Estimated by a model fitted to DFT

1. 4H-carborundum, S at the C position neighboring Cl at the C position: estimated HSE06 binding energy (neutral defects, isolated defects minus complex) 0.72 eV
2. zinc-blende Si0.5Ge0.5, C interstitial defect neighboring As at the Si position, an ordered alloy: estimated HSE06 binding energy (As_Si^{+1} + C_i^{-1} ⇌ (As_Si-C_i)^{0}, isolated defects minus complex) 0.59 eV
3. aluminium nitride, Ni interstitial defect neighboring La at the Al position: ML-estimated HSE06 binding energy (La_Al^{0} + Ni_i^{0} ⇌ (La_Al-Ni_i)^{0}, isolated defects minus complex) 0.33 eV
4. GeO2 [P42/mnm], H migration by the interstitial mechanism, rutile, charge -1: ML-estimated HSE06 migration barrier 0.85 eV
5. α-Al2O3 [R-3c], Ti on Al's site next to interstitial Co: estimated HSE06 binding energy (Ti_Al^{-1} + Co_i^{-1} ⇌ (Ti_Al-Co_i)^{-2}, isolated defects minus complex) 0.61 eV
6. bixbyite scandium sesquioxide, Ni at the Sc position neighboring Ga at the Sc position: ML-HSE06 binding energy (Fermi level at the conduction band minimum, isolated defects minus complex) -0.48 eV
7. monoclinic hafnium(IV) oxide, Na at the Hf position neighboring La at the Hf position: surrogate HSE06 (remark: shallow levels aren't counted) double acceptor level (−1/−2) above Ev 1.17 eV
8. elemental silicon, O interstitial defect neighboring a substitutional Mg atom: surrogate HSE06 binding energy (Mg_Si^{-1} + O_i^{0} ⇌ (Mg_Si-O_i)^{-1}, isolated defects minus complex) 0.65 eV
9. indium gallium zinc oxide [P2/m], Nb at the In position neighboring Ge at the In position, an ordered alloy: ML-estimated HSE06 binding energy (Ge_In^{+1} + Nb_In^{+2} ⇌ (Ge_In-Nb_In)^{+3}, isolated defects minus complex) -0.48 eV
10. magnesium monoxide, vanadium interstitial defect neighboring F at the O position: ML-HSE06 binding energy (F_O^{+1} + vanadium_i^{+2} ⇌ (F_O-vanadium_i)^{+3}, isolated defects minus complex) -0.84 eV
11. germanium, C interstitial defect neighboring a substitutional Si atom: ML-predicted HSE06 (remark: shallow levels aren't counted) donor level (+1/0) below Ec 0.71 eV
12. aluminium arsenide, Sn interstitial migration, +1 charge state: estimated r2SCAN migration barrier 1.22 eV
13. beta-gallium sesquioxide, F interstitial defect neighboring a F interstitial defect: ML-predicted HSE06 binding energy (F_i^{0} + F_i^{+1} ⇌ (F_i-F_i)^{+1}, isolated defects minus complex) 0.85 eV
14. indium monophosphide, Ga at the P position neighboring Cu at the In position: ML-estimated HSE06 (remark: shallow levels aren't counted) double acceptor level (−1/−2) below Ec 0.03 eV
15. gallium mononitride, O interstitial defect neighboring Ag at the Ga position: ML-estimated HSE06 (remark: shallow levels aren't counted) double acceptor level (−1/−2) below Ec 1.19 eV
16. ZrSiO4 [I41/amd], As migration by the interstitial mechanism, zircon-type, charge +5: ML-predicted r2SCAN migration barrier 1.38 eV
17. cubic diamond (carbon), vanadium interstitial defect neighboring the vacancy: ML-predicted HSE06 (remark: shallow levels aren't counted) double donor level (+2/+1) above Ev 0.37 eV
18. rhombohedral yttrium oxide fluoride [R-3m], Cr interstitial migration, +2 charge state: ML-estimated r2SCAN migration barrier 1.58 eV
19. 2H-tungsten(IV) selenide, Cr interstitial defect neighboring Be at the W position: ML-HSE06 binding energy (neutral defects, isolated defects minus complex) 3.67 eV
20. SnO [P4/nmm], As migration by the interstitial mechanism, tetragonal, charge +3: ML-r2SCAN migration barrier 1.02 eV
21. monoclinic zirconium(IV) oxide [P2_1/c], Cl interstitial defect neighboring N at the O position: ML-estimated HSE06 binding energy (N_O^{-1} + Cl_i^{0} ⇌ (N_O-Cl_i)^{-1}, isolated defects minus complex) 0.27 eV
22. HfZrO4 [Pc], Re on Zr's site next to Sc on Hf's site, an ordered alloy: ML-HSE06 (remark: shallow levels aren't counted) transition level (−3/−4) above Ev 5.26 eV
23. hexagonal lanthanum sesquioxide, Fe at the La position neighboring C at the La position: surrogate HSE06 binding energy (C_La^{-5} + Fe_La^{-1} ⇌ (C_La-Fe_La)^{-6}, isolated defects minus complex) 0.24 eV
24. zinc monoxide, Ni interstitial defect neighboring Sc at the Zn position: ML-predicted HSE06 (remark: shallow levels aren't counted) triple donor level (+3/+2) above Ev 0.34 eV